Properties predicted by machine learning for materials that may not exist (not simulated directly):

We ran ML-HSE06+SOC on AlAs1−xSbx (x = 0.125)/InAs1−xSbx (x = 0.0625), pseudomorphic on GaAs0.875P0.125(001) (remark: this method failed a lab check) and found that its electron barrier from the first layer into the second is -0.65 eV.

We ran ML-HSE06+SOC on MgSe/GaAs1−xSbx (x = 0.4375), pseudomorphic on GaAs(001) (remark: this method failed a lab check) and found that its electron barrier from the first layer into the second is -0.23 eV.

When Si0.96875Sn0.03125/Si0.6875Ge0.21875Sn0.09375 on Ge0.96875Sn0.03125(001) is calculated with ML-HSE06+SOC (remark: this method failed a lab check), the electron barrier from the first layer into the second is 0.31 eV.

We ran ML-HSE06+SOC on In0.4375Ga0.5625As0.9375P0.0625/AlAs0.9375Sb0.0625 on InP(001) (remark: this method failed a lab check) and found that its electron barrier from the first layer into the second is 0.58 eV.

When In0.6875Al0.3125As0.9375Sb0.0625/In0.1875Al0.8125As0.125Sb0.875, pseudomorphic on InP(001) is calculated with ML-HSE06+SOC (remark: this method failed a lab check), the electron barrier from the first layer into the second is 0.66 eV.

We ran ML-HSE06+SOC on CdS1−xTex (x = 0.0625)/InxAl1−xAs (x = 0.375), pseudomorphic on InP(001) (remark: this method failed a lab check) and found that its electron barrier from the first layer into the second is 0.72 eV.

When InxAl1−xP (x = 0.75)/GaAs, pseudomorphic on GaAs0.9375P0.0625(001) is calculated with ML-HSE06+SOC (remark: this method failed a lab check), the electron barrier from the first layer into the second is -0.19 eV.

We ran ML-HSE06+SOC on InxGa1−xN (x = 0.0625)/AlxGa1−xN (x = 0.9375), pseudomorphic on GaN(0001) (remark: this method failed a lab check) and found that its electron barrier from the first layer into the second is 1.41 eV.

We ran ML-HSE06+SOC on In0.25Al0.6875Ga0.0625As/InAs, pseudomorphic on GaAs(110) (remark: this method failed a lab check) and found that its electron barrier from the first layer into the second is -0.75 eV.

We ran ML-HSE06+SOC on In0.3125Al0.6875P/ZnS0.625Se0.0625Te0.3125 on InP(110) (remark: this method failed a lab check) and found that its electron barrier from the first layer into the second is -0.16 eV.

When MgO/Mg0.375Cd0.25Zn0.375O, pseudomorphic on MgS(10−10) is calculated with ML-HSE06+SOC (remark: this method failed a lab check), the electron barrier from the first layer into the second is -1.31 eV.

We ran ML-HSE06+SOC on GaSb/AlAs1−xSbx (x = 0.4375), pseudomorphic on GaAs0.1Sb0.9(110) (remark: this method failed a lab check) and found that its electron barrier from the first layer into the second is 0.09 eV.